Compound & Space group & Functional & Largest harvesting figure [GPa] \\
\hline
Cs2SnF6 & P63mc & ML-r2SCAN & 0.05 \\
ScNbO4 & No. 30 & ML-r2SCAN & 20.41 \\
MnNbZnN3 & No. 36 & ML-r2SCAN & 7.15 \\
TlZnPO4 & No. 4 & ML-r2SCAN & 0.90 \\
Ca2MgSi2O7 & P-421m & ML-PBEsol+U & 0.55 \\
Cu4In3AlSe8 & No. 1 & ML-r2SCAN & 0.16 \\
Eu2ZnSi2O7 & No. 113 & ML-PBEsol+U & 0.28 \\
LiLaSnAuSe3S & No. 1 & ML-r²SCAN+rVV10 and r²SCAN & 1.41 \\
BiNb3O9 & No. 5 & ML-r2SCAN & 34.52 \\
Y2CMoO8 & No. 82 & ML-r2SCAN & 16.50 \\
Ca3Ge2O7Br3 & No. 4 & ML-r2SCAN & 0.64 \\
MgZn4Cd3Te4S4 & P1 & ML-r2SCAN & 0.25 \\
CdSr3O4 & No. 156 & ML-r2SCAN & 7.08 \\
BeNi2O3 & No. 9 & ML-r2SCAN & 4.45 \\
Sc4SnS8 & F-43m & ML-r2SCAN & 0.27 \\
Sr4BiPO & No. 107 & ML-r²SCAN+rVV10 and r²SCAN & 0.33 \\
Ca2MoVO7 & No. 8 & ML-r²SCAN+U and HSE06 & 2.63 \\
Si3Ag8GeTe4Se8 & No. 9 & ML-r²SCAN+rVV10 and r²SCAN & 0.93 \\
Al4SiS8 & No. 216 & ML-r2SCAN & 0.20 \\
SrBa3Si2 & Pmc21 & ML-r2SCAN & 0.28 \\
BiAl2(PO4)3 & No. 5 & ML-r2SCAN & 3.40 \\
Al2SbAs & No. 122 & ML-r²SCAN+rVV10 and r²SCAN & 0.06 \\
InCoTi(PO4)3 & No. 161 & ML-r²SCAN+U and HSE06 & 0.04 \\
Ag2CuAsS4 & No. 31 & ML-r²SCAN+rVV10 and r²SCAN & 1.82 \\